Machine-learning estimates, not calculations

{"compound": "As2Te3 (100) with a ScGe (001) overlayer", "method": "ML-r2SCAN+rVV10", "remark": "this method failed a lab check: work of separation", "work of separation W_sep [J/m²]": 0.97}
{"compound": "Ho2O2Se (01-11) with a TaAs (001) overlayer", "method": "ML-r2SCAN+rVV10", "remark": "this method failed a lab check: work of separation", "work of separation W_sep [J/m²]": 1.69}
{"compound": "Fm-3m Pd(100) on Pnnm RuP2(101)", "method": "ML-r2SCAN+rVV10", "remark": "this method failed a lab check: work of separation", "work of separation W_sep [J/m²]": 3.43}
{"compound": "SrMg (110) with a Ti (10-10) overlayer", "method": "ML-r2SCAN+rVV10", "work of separation W_sep [J/m²]": 2}